* Y2CuSn2 (space group C2/m): ML-DFT (r2SCAN) bulk modulus 77 GPa
* Ga3 O9 Sc2 Sm1 (space group R-3, #148): ML-DFT (r2SCAN) bulk modulus 190 GPa